None of the values below was calculated or measured; each is a machine-learned estimate of what the named method would yield. Some random noise has been added.

With ML-predicted HSE06, the pairing energy (isolated neutral defects minus neutral pair, positive if bound) for SiGe (F-43m) with W substituting for Ge sitting right next to substitutional Se on the Ge site is 1.75 eV.
The ML-predicted r2SCAN value of the dopant segregation energy (best interface site relative to the semiconductor interior, negative if the interface is preferred) for an interface between amorphous TaYO4 and Si(001) containing an interstitial Co atom (remark: an idealized interface; a learned potential made the glass) is about 0.06 eV.
For the interface between Ga(010) and molybdenum disilicide-type WSi2(101) containing 1.1e15 S atoms per square centimetre (remark: this method has passed no lab check, and failed one on pairs that react), we find the ML-predicted r2SCAN+rVV10 separation energy per unit area (after relaxation, impurity kept on the side that minimizes the energy) to be 1.12 J/m².
If you need the defect binding energy (pair and separate parts all uncharged, positive means bound) for F at an interstitial site and the Cr_i defect side by side in BN (P63/mmc), ML-predicted HSE06 gives 3.5 eV.
As for an interstitial vanadium atom sitting between the W film and the SiGe(110) surface (remark: an idealized interface), the energy of segregation (dopant at the optimal interface site minus dopant in the semiconductor) with ML-predicted r2SCAN comes out at about -2.7 eV.
Within ML-predicted HSE06, the defect-pair binding energy (all species neutral, positive for attraction) for the centre in ZnO resulting from the capture of Sc at an interstitial site by the O vacancy comes to 1.17 eV.
[ML-predicted HSE06] The pairwise binding energy for a defect pair in SiGe with vanadium occupying one Si site next to one Sc atom in an interstitial position (remark: all defects neutral) is about 1.6 eV.
The value we adopt for the ML-predicted HSE06 pair dissociation energy (energy needed to split the neutral pair into isolated neutral defects) of substitutional Al on the Zn site paired with an extra Nb atom between lattice sites at nearest-neighbour distance in crystalline InGaZnO4, with Ga and Zn ordered in rows is -0.4 eV.
The ML-predicted HSE06 prediction for the interstitial trapping energy (energy before capture minus energy after, neutral charge states throughout) of a vacancy whose nearest neighbours include four In in Si (Fd-3m) after capturing Ni at an interstitial site is 1.33 eV.
